| Crystal | Symmetry | System | Functional | Remark | Result |
|---|---|---|---|---|---|
| hexagonal Sr$_{6}$UCu$_{3}$PbCl$_{24}$ | P6$_{3}$, #173 | - | ML-HSE06 | - | estimated band gap 1.99 eV |
| SrVO$_{3}$/Ge(001) stack | - | - | ML-r2SCAN with HSE06 band edges | this method failed a lab check | electron barrier 0.45 eV |
| Cu3FeO3 | Amm2 | at 300 K | ML-r2SCAN+U | - | isotopically pure lattice thermal conductivity 5.1 W/(m K) |
| AlP(111)A on Ge(111), lattice match 2 | - | - | ML-r2SCAN+rVV10 | this method failed a lab check | work of separation 1.73 J/m² |
| rhombohedral YZrCo$_{6}$ | R3m, #160 | neutral Y vacancy, at the Y-rich extreme | ML-r2SCAN | - | defect formation energy 2.17 eV |
| BeSnO3 | I4/mcm | interstitial Be | ML-r2SCAN with HSE06 band edges | further charges may be stable | transition level above valence band (+1/0) 3.58 eV |
| PdGa$_{5}$/Si(110) stack, with Al segregated at the interface | - | - | ML-r2SCAN with HSE06 band edges | this method failed a lab check | electron barrier 0.72 eV |
| interface of Al$_{0.125}$Ga$_{0.875}$As$_{0.5}$Sb$_{0.5}$ with Si$_{1-x}$Ge$_{x}$ (x = 0.84375) grown on GaAs(110) | - | - | ML-HSE06 with spin–orbit coupling | this method failed a lab check | electron barrier from the first layer into the second -0.04 eV |
| rhombohedral Na$_{3}$NiMn$_{3}$S$_{8}$ | R$\bar{3}$m, #166 | - | ML-r2SCAN | - | plasma frequency 1.58 eV |
| CaMg2P2 | P-3m1 | neutral Ca vacancy, Ca-rich | ML-r2SCAN | - | defect formation energy 5.50 eV |
| P42/mnm IrO2(110) on R-3 SbI3(0001) | - | - | ML-r2SCAN+rVV10 with HSE06 band edges | this method failed a lab check | electron barrier 1.03 eV |
| monoclinic CsCd$_{4}$(BO$_{3}$)(PO$_{4}$)$_{2}$ | P2$_{1}$/c, #14 | - | ML-HSE06 | - | estimated band gap 4.14 eV |
| melt-quenched amorphous Ge$_{12}$S$_{82}$Si$_{6}$ | - | - | an ML model of a learned potential | - | density 2.05 g/cm³ |
| hexagonal Ba$_{3}$(BO$_{3}$)P | P6$_{3}$/mmc, #194 | P vacancy | ML-HSE06 | further charges may be stable | transition level above valence band (+1/0) 2.19 eV |
| Cu2MgSe2 | P21 | (100) surface, from the bulk band edges | ML-r2SCAN+rVV10 | - | ionization potential 4.97 eV |
| orthorhombic Mn$_{2}$Zn$_{2}$FeCl$_{14}$ | Imm2, #44 | - | ML-r2SCAN+U+rVV10 | - | shear modulus 10.1 GPa |